Surrogate-model predictions

B2 ErMg(111) on top of hexagonal Ta2GaC(0001); estimated r2SCAN+rVV10; work of separation (WoS): 3.5 J/m2